crystal	space group	case	method	remark	result
As2Ta6W5	I4/mmm	(001) slab	ML-DFT (r2SCAN)	-	electron work function 4.43 eV
elpasolite Cs2CuF6K	-	-	ML-GW (G0W0@r2SCAN)	-	estimated bandgap energy 5.49 eV
kiddcreekite (Cu6S8SnW)	-	Ni-for-Sn substitution (Ni_Sn), growth conditions most conducive to defect formation	ML-r2SCAN with HSE06 band edges	further charges may be stable	defect formation energy at mid-gap 0.54 eV
Dy4ScGa3O12	Ia-3	-	ML-hybrid DFT (HSE06)	4f levels left out	estimated bandgap energy 5.21 eV
CuS16TlZn14	P212121	S-on-Zn antisite (S_Zn), growth conditions most conducive to defect formation	ML-r2SCAN+rVV10 with HSE06 band edges	further charges may be stable	defect formation energy at mid-gap 2.24 eV
NdNiSi2	Cmcm	neutral missing Ni atom (v_Ni), Ni-rich growth conditions	ML-DFT (r2SCAN)	-	formation enthalpy 2.02 eV
KTa0.25Nb0.75O3/SrGeO3 on Ca0.5Pb0.5Zr0.5Sn0.5O3(001)	-	-	an ML model of a dielectric-dependent hybrid + SOC	this method failed a lab check	conduction band discontinuity ΔE_c (positive if higher in SrGeO3) -0.79 eV
CrHf4N3	Pbcm	-	ML-DFT (r2SCAN)	-	estimated bandgap energy 0.00 eV
In0.375Al0.1875Ga0.4375As–InGaP (93.75% In) heterointerface grown on InP(001)	-	-	ML-HSE06 + SOC	this method failed a lab check	valence band discontinuity ΔE_v (positive if higher in In0.375Al0.1875Ga0.4375As) 0.37 eV
NbV4SiMo7	P-3m1	-	ML-DFT (r2SCAN)	-	shear modulus μ 96 GPa
AlGaP (25% Al)–AlGaP (31.25% Al) heterointerface grown on GaAs(001)	-	-	ML-HSE06 + SOC	this method failed a lab check	conduction band discontinuity ΔE_c (positive if higher in Al0.3125Ga0.6875P) -0.02 eV
Ru3Be on amorphous SiO2	-	-	ML-DFT (r2SCAN)	a learned potential made the glass; this method failed a lab check	EWF 4.39 eV
Ba3CuGa4NiPt2	P2/m	-	ML-DFT (r2SCAN)	-	bare plasma frequency ω_pl 3.24 eV
Au2Ga/N-terminated diamond(111) contact	-	-	ML-DFT (r2SCAN)	-	specific interfacial energy 4.11 J m-2
As2Bi6Ru3Sb4Tb18	Pmm2	(111) slab	ML-DFT (r2SCAN)	-	electron work function 3.35 eV
AlGaAs (62.5% Al)–Al0.375Ga0.625As0.75P0.25 heterointerface grown on Si0.5Ge0.5(001)	-	-	ML-HSE06 + SOC	this method failed a lab check	conduction band discontinuity ΔE_c (positive if higher in Al0.375Ga0.625As0.75P0.25) 0.06 eV
IInPbSe	P21/m	(001) slab	ML-r2SCAN+rVV10	-	VBM depth below vacuum 4.93 eV
amorphous Zr–Sb–Se (22 at.% Zr, 24 at.% Sb and 54 at.% Se)	-	-	ML-DFT (r2SCAN)	a learned potential made the glass	static dielectric constant ε_0 25.4
Ca4Cl5H4NO2	Pm	(100) slab	ML-DFT (r2SCAN)	-	surface energy 0.34 J m-2
β-Al1.25In0.25Ga0.5O3–β-Al0.5In0.25Ga1.25O3 heterointerface grown on β-Ga2O3(−201)	-	-	an ML model of a dielectric-dependent hybrid + SOC	this method failed a lab check	conduction band discontinuity ΔE_c (positive if higher in β-Al0.5In0.25Ga1.25O3) -0.49 eV
In3O7P	C2	(10-1) slab	ML-DFT (r2SCAN)	-	VBM depth below vacuum 6.91 eV
Sn(100)/PbO(001) interface	-	-	ML-r2SCAN+rVV10	this method failed a lab check	interface separation energy 0.36 J m-2
Ba3Ge2Si2Te	P21/m	-	ML-hybrid DFT (HSE06)	-	estimated bandgap energy 1.37 eV
Ga14Mg3O24	Cm	missing O atom (v_O)	ML-r2SCAN with HSE06 band edges	further charges may be stable	(+/0) charge transition level above the VBM 2.95 eV
Ca3PdZn8	R-3m	-	ML-DFT (r2SCAN)	-	bare plasma frequency ω_pl 4.69 eV
Ta3Y/a-ZrO2 interface	-	-	ML-DFT (r2SCAN)	a learned potential made the glass	unrelaxed work of separation 3.78 J m-2
Ba5Ca	C2/m	(20-1) slab	ML-DFT (r2SCAN)	-	surface energy 0.32 J m-2
amorphous Ta0.44Hf0.37P0.19Ox	-	-	ML-r2SCAN+rVV10	a learned potential made the glass	Young's modulus (Y) 90 GPa
InRbSe3Zn	Cm	-	ML-r2SCAN+rVV10, without spin-orbit coupling, averaged at 300 K, over all directions	-	average hole effective mass 0.80 m_0
CoSiZr2	Amm2	-	ML-DFT (r2SCAN)	-	estimated bandgap energy 0.00 eV
Al3CsP4Sn	P63mc	-	ML-r2SCAN+rVV10	-	shear modulus μ 36.9 GPa
amorphous Ge–Sb–Se–S (35 at.% Ge, 29 at.% Sb, 12 at.% Se and 24 at.% S)	-	-	ML-r2SCAN with HSE06's shift	a learned potential made the glass; this method failed a lab check	estimated E_g (Tauc) 0.52 eV